Surrogate-model predictions

Formula  Functional  Remark  Work per unit area to separate the interface into two free surfaces [J/m^2]
Fd-3m LaRu2(100) on Pm-3m Ti3AlC(100)  ML-predicted r2SCAN+rVV10  -  3.67
Fm-3m platinum (111) deposited on P-3m1 Ho2O2Se (0001)  ML-predicted r2SCAN+rVV10  this method failed a lab check: work of separation  1.36
I4/mmm molybdenum disilicide (001) deposited on P41212 silica (001)  ML-predicted r2SCAN+rVV10  this method failed a lab check: work of separation  2
P6/mmm YGa2(0001) on P213 CoSi(111)  ML-predicted r2SCAN+rVV10  -  3.27